crystal	symmetry	method	predicted band gap [eV]
monoclinic Zr5NpRh6	No. 12	ML-HSE06	0.00
Rb4OF2	Pbam	ML-HSE06	2.61
BaLa2Os2Pd4O13	Fm-3m	ML-HSE06	0.22
monoclinic Ca2AgO3	No. 15	ML-HSE06	1.23